# Approximate values from a learned model

When non-crystalline 52Ta2O5–31Al2O3–17P2O5 (mol%) is calculated with ML-r2SCAN+rVV10 (remark: a learned potential made the glass), the formation energy is -2.97 eV/atom. When SiO2/HfO2 (amorphous, oxide dipole layer with Ge/B = 75/25) is calculated with ML-r2SCAN (remark: a learned potential made the glass; this method failed a lab check; the HfO2 is largely crystalline), the threshold shift is -0.106 V. We ran ML-r2SCAN+rVV10 on cubic GaSb (100) with a hexagonal NbSe2 (0001) overlayer (remark: this method failed a lab check) and found that its work of separation is 0.62 J/m². We ran ML-r2SCAN on orthorhombic ScNbIr2Bi2 (space group Pmn2_1) and found that its predicted band gap is 0.60 eV. When a (112)-oriented surface of tetragonal TiFe4Si3 (space group P4/mmm) is calculated with ML-r2SCAN, the ionization energy is 4.55 eV. We ran ML-HSE06 on orthorhombic cobalt thiogallate (CoGa2S4) (space group Pmma) and found that its predicted band gap is 2.42 eV. We ran an ML model of the study of a defect (r2SCAN, against HSE06's band edges) on interstitial H in monoclinic Th3HfO8 (space group P2_1/c) (remark: further charges may be stable) and found that its defect's formation energy in mid-gap, under the growth that favours it is 1.08 eV. We ran ML-r2SCAN, quasi-harmonic to first order on tetragonal YIrZn3 (space group P4/mmm) and found that its mean linear thermal expansion at 300 K by r2SCAN is 11.8 10⁻⁶/K. We ran ML-r2SCAN on orthorhombic Zr2Bi5Sb3O16 (space group Amm2) and found that its bulk modulus is 66 GPa. We ran ML-r2SCAN+rVV10 on Cu(001) on SrF2(110) (fluorite structure) (remark: this method failed a lab check) and found that its work of separation is 0.49 J/m². When non-crystalline Si0.82Hf0.18O0.255N1.163 is calculated with ML-r2SCAN+rVV10 (remark: a learned potential made the glass), the Young's modulus is 203 GPa. We ran ML-r2SCAN on a (01-12)-oriented surface of rhombohedral iron metagermanate (FeGeO3) (space group R-3) and found that its ionization energy is 4.29 eV. When the crystalline Cd3Pb/ZrO2 interface is calculated with ML-r2SCAN (remark: a learned potential made the glass), the unrelaxed work of separation is 0.40 J/m². We ran ML-r2SCAN on a (120)-oriented surface of orthorhombic InGaSb2 (space group Pna2_1) and found that its surface energy is 0.42 J/m2. We ran ML-RPBE on the (10-1) surface of Pt4AlSi3 (space group Pm) and found that its adsorption energy of H2O by RPBE is -0.65 eV. We ran ML-r2SCAN0 on orthorhombic Ca3Er4O9 (space group Cmm2) and found that its static dielectric constant is 17.4. When hexagonal Co2TaSn (space group P6_3/mmc) is calculated with ML-r2SCAN, the formation energy is -0.03 eV/atom. We ran ML-HSE06 on a (101)-oriented surface of tetragonal NaCd2GaS4 (space group I-42m) (from the bulk band edges) and found that its ionization energy is 6.21 eV. We ran ML-r2SCAN on amorphous As52Si30Ga18 oxide (remark: a learned potential made the glass) and found that its static dielectric constant is 6.34. When rhombohedral Ge3NbRu (space group R3c) is calculated with ML-r2SCAN, the plasma frequency is 2.86 eV. We ran ML-r2SCAN on largely disordered La3Ir on amorphous HfO2 with 2 O/nm² between them (remark: a learned potential made the glass; this method failed a lab check) and found that its effective work function is 3.31 eV. When monoclinic Au4Pd3Ge (space group C2/m) is calculated with ML-r2SCAN, the formation energy is -0.12 eV/atom. When monoclinic Ba2In2Al (space group C2/m) is calculated with ML-r2SCAN, the bulk modulus is 28.6 GPa. We ran ML-r2SCAN on a (112)-oriented surface of tetragonal BaRhGa6 (space group P4/mmm) and found that its adsorption energy of CO by r2SCAN is -1.51 eV. We ran an ML model of a learned potential on non-crystalline Ge41Se59 and found that its density is 4.43 g/cm³. When trigonal Cu2RuO6 (space group P321) is calculated with ML-HSE06, the predicted band gap is 0.11 eV. We ran ML-r2SCAN on a (001)-oriented surface of tetragonal Ti2TaZn2 (space group I4/mmm) and found that its surface energy is 1.77 J/m2. When monoclinic Sn3O4H4 (space group P2/c) is calculated with ML-HSE06, the predicted band gap is 2.71 eV. When a (001)-oriented surface of orthorhombic La2C2Te (space group Cmcm) is calculated with ML-r2SCAN+rVV10, the surface energy is 0.88 J/m2. We ran ML-r2SCAN+rVV10 on trigonal K2AgF3 (space group P-3c1) and found that its hole mass is 17.7 m_e. When a Si atom occupying an Al lattice site in tetragonal Ag2AlBSe4 (space group I-4) (in the growth regime where the defect forms most readily) is calculated with ML-r2SCAN with HSE06 band edges (remark: further charges may be stable), the formation energy with Fermi level in mid gap is 1.06 eV. When In(101) on MgF2(101) (rutile structure) is calculated with ML-r2SCAN+rVV10 (remark: this method failed a lab check), the work of separation is 0.32 J/m².